ML estimates for possibly hypothetical materials (not calculations):

| Formula | Symmetry | Functional | Result |
|---|---|---|---|
| Cu2ZnGeSe2S2 | Fmm2, no. 42 | ML-DFT-r2SCAN | static relative permittivity 12.1 |
| LaAuTl2 | Cmcm | ML-r2SCAN+rVV10 | bulk modulus B_0 67 GPa |